Machine-learning estimates, not calculations

1. SrCuAs(10$\bar{1}$0) covered by cubic GeTe(100): ML-estimated r2SCAN+rVV10 work of separation 1 J m⁻²